Output of a DFT surrogate for real and hypothetical materials (not simulated directly)

At the ML-r2SCAN meta-GGA level, a neutral vacant Li site (Va_Li) in monoclinic GaCaLiTe3 (space group Cm, No. 8) shows a vacancy-induced Δμ_tot of 0.068 μB. According to ML-r2SCAN+U, a neutral vacant O site (Va_O) in triclinic CoScPO4 (space group P-1, No. 2) has a vacancy-induced Δμ_tot of -0.002 μB. According to ML-r2SCAN meta-GGA, a neutral vacant C site (Va_C) in rhombohedral Nb2HfUC4 (space group R3m, No. 160) has a vacancy-induced Δμ_tot of 0.551 μB. At the ML-r2SCAN meta-GGA level, a neutral vacant N site (Va_N) in orthorhombic Ni3KN6 (space group Cmmm, No. 65) shows a vacancy-induced Δμ_tot of 0.461 μB. At the ML-r2SCAN meta-GGA level, a neutral vacant O site (Va_O) in hexagonal AgGa5Hf2Al8O24 (space group P6_3/m, No. 176) shows a vacancy-induced Δμ_tot of -0.003 μB. At the ML-r2SCAN meta-GGA level, a neutral vacant Ru site (Va_Ru) in orthorhombic Ru2CoTa (space group Amm2, No. 38) shows a vacancy-induced Δμ_tot of 0.142 μB. At the ML-r2SCAN meta-GGA level, a neutral O vacancy in SrIn2O4 (space group P21/c) shows a vacancy-induced Δμ_tot of 0.001 μB. At the ML-r2SCAN meta-GGA level, a neutral vacant Mg site (Va_Mg) in monoclinic Mg6SeO5 (space group C2/m, No. 12) shows a vacancy-induced Δμ_tot of 0.669 μB. At the ML-r2SCAN meta-GGA level, a neutral vacant Fe site (Va_Fe) in trigonal Fe3MnGe2 (space group P-3m1, No. 164) shows a vacancy-induced Δμ_tot of 0.617 μB. According to ML-r2SCAN meta-GGA, a neutral vacant N site (Va_N) in tetragonal MoBe3N4 (space group P-4, No. 81) has a vacancy-induced Δμ_tot of 0.986 μB. According to ML-r2SCAN meta-GGA, a neutral vacant O site (Va_O) in rhombohedral PtPb4Ge3O14 (space group R-3m, No. 166) has a vacancy-induced Δμ_tot of -0.004 μB. According to ML-r2SCAN meta-GGA, a neutral vacant Zn site (Va_Zn) in orthorhombic Bi2Pd2Zn (space group Cmcm, No. 63) has a vacancy-induced Δμ_tot of 0.000 μB.